Learned estimates of DFT results for real and hypothetical materials (not simulated directly).

Ag(111)/wurtzite-structured GaN(10−10); ML-r²SCAN+rVV10 with HSE06 band edges; electron barrier 1.45 eV
monoclinic C8H24N7Ta (C2/m); ML-r²SCAN+rVV10 (remark: without LO-TO splitting); highest zone-center phonon 3412 cm⁻¹
tetragonal Cd3SiO5 (P4/nmm), indium on the cadmium site (In_{Cd}), in the growth that favours it most; ML-r²SCAN with HSE06 band edges (remark: further charges may be stable); formation energy with Fermi level in mid gap -1.24 eV
rhombohedral Ti4Pt2C3 (R-3m), (21-31)-oriented surface; ML-r²SCAN; adsorption energy of F by r2SCAN -1.86 eV
triclinic Ca14Mn8BiF48 (P-1); ML-r²SCAN+U; shear modulus 34.5 GPa
tetragonal Ta7Sn2SbO23 (P4/n); ML-r²SCAN+rVV10; static dielectric constant 50.0
trigonal Ra5Ta4O15 (P-3m1); ML-r²SCAN; electronic permittivity by r2SCAN 4.38
Rb2AgPbF6 (Fm-3m); ML-r²SCAN; predicted band gap 0.00 eV
amorphous Hf0.55Si0.22Al0.16Ti0.07O1.92; ML-r²SCAN with HSE06's shift (remark: a learned potential made the glass; this method failed a lab check); predicted Tauc gap 4.50 eV
tetragonal Ag2CaSiO4 (I-4); ML-r²SCAN (remark: without LO-TO splitting); highest zone-center phonon 870 cm⁻¹
monoclinic SrCoN3 (C2/m), (31-2)-oriented surface, from the bulk band edges; ML-r²SCAN; ionization energy 3.85 eV
orthorhombic Ti2ReTa (Ama2); ML-GGA-PBEsol; formation energy -0.18 eV per atom